Estimated by a model fitted to DFT

When a pair made of a Li-for-Ge substitution and a N-for-O substitution in hexagonal GeO2 is calculated with ML-predicted HSE06 (remark: shallow levels aren't counted), the (2+/+) charge transition level above the VBM is 1.89 eV.

We ran ML-predicted HSE06 on a pair made of a Ta-for-Hf substitution and a Zn-for-Zr substitution in HfZrO4 in Pc (atomically ordered alloy) and found that its binding energy of the complex for (Ta_{Hf}–Zn_{Zr})^3+ from Ta_{Hf}^+ + Zn_{Zr}^2+ (positive if bound) is 0.09 eV.

We ran ML-HSE06 on a pair made of a B-for-Si substitution and Si on the O site in low quartz (SiO2) and found that its binding energy of the complex for (B_{Si}–Si_{O})^- from B_{Si}^- + Si_{O}^0 (positive if bound) is 1.12 eV.

We ran ML-predicted HSE06 on Sr on La's site next to interstitial K in rhombohedral LaAlO3 in R-3c and found that its binding energy of the complex for neutral defects (positive if bound) is 5.41 eV.

We ran ML-predicted HSE06 on Sr on Mo's site next to interstitial N in 2H-MoS2 in P63/mmc and found that its binding energy of the complex for Fermi level in the middle of the gap (positive if bound) is 1.33 eV.

When a pair made of an As substitutional and a vanadium interstitial in Ge-I is calculated with ML-estimated HSE06, the binding energy of the complex for Fermi level at the conduction band minimum (positive if bound) is 0.44 eV.

When a pair made of a native Ga interstitial and a Li interstitial in wurtzite GaN in P63mc is calculated with estimated HSE06 (remark: shallow levels aren't counted), the (2+/0) charge transition level above the VBM is 2.95 eV.

When In_{i} diffusion in 4H-SiC in P63mc (triply positive) is calculated with estimated r²SCAN, the migration barrier is 2.18 eV.

When a pair made of an I-for-O substitution and a Na interstitial in monoclinic ZrO2 is calculated with ML-estimated HSE06, the binding energy of the complex for (I_{O}–Na_{i})^0 from I_{O}^- + Na_{i}^+ (positive if bound) is 0.58 eV.

When La on Hf's site next to interstitial vanadium (V, which isn't a vacancy) in monoclinic HfO2 in P21/c is calculated with estimated HSE06, the binding energy of the complex for (La_{Hf}–vanadium_{i})^2- from La_{Hf}^- + vanadium_{i}^- (positive if bound) is 0.16 eV.

We ran ML-predicted HSE06 on a pair made of a B-for-Be substitution and a Na-for-Be substitution in wurtzite BeO and found that its binding energy of the complex for (B_{Be}–Na_{Be})^2- from B_{Be}^- + Na_{Be}^- (positive if bound) is -0.06 eV.

When a pair made of a Zn-for-B substitution and a vanadium interstitial in BN in F-43m is calculated with surrogate HSE06, the binding energy of the complex for (Zn_{B}–vanadium_{i})^0 from Zn_{B}^- + vanadium_{i}^+ (positive if bound) is 1.55 eV.